At the ML-r2SCAN+rVV10 level, the Sb_Nb–Nb_Sb double antisite in NbVFe2Sb2 (space group Pm, No. 6) (charge: 0) shows an energy to exchange two nearby atoms of 2.6 eV.
According to ML-DFT-r2SCAN, Cu and Sr on each other's sites in SrHf10Cu7Sb7 (space group Cm) (charge: 0) has an energy to exchange two nearby atoms of 3.3 eV.
According to ML-r2SCAN+rVV10, the S_Zn–Zn_S double antisite in ordered ZnS0.5Se0.5 (space group Cm, No. 8) (charge: 0) has an energy to exchange two nearby atoms of 6.7 eV.
At the ML-DFT-r2SCAN level, the Ti_Gd–Gd_Ti double antisite in LaTi3Gd4O12 (space group Im-3, No. 204) (charge: 0) shows an energy to exchange two nearby atoms of 1.3 eV.
According to ML-DFT-r2SCAN, Ti and Te on each other's sites in Ti4TeSe6S (space group P3m1) (charge: 0) has an energy to exchange two nearby atoms of 3.2 eV.
At the ML-DFT-r2SCAN level, the F_Ag–Ag_F double antisite in BaAg2F8 (space group I-4, No. 82) (charge: 0) shows an energy to exchange two nearby atoms of 3.4 eV.
At the ML-DFT-r2SCAN level, the Mn_Pt–Pt_Mn double antisite in MnPt2Cu6 (space group C2/m, No. 12) (charge: 0) shows an energy to exchange two nearby atoms of 0.1 eV.
According to ML-r2SCAN+U, the Bi_Co–Co_Bi double antisite in Bi2CoRhO6 (space group P2_1/c, No. 14) (charge: 0) has an energy to exchange two nearby atoms of 1.5 eV.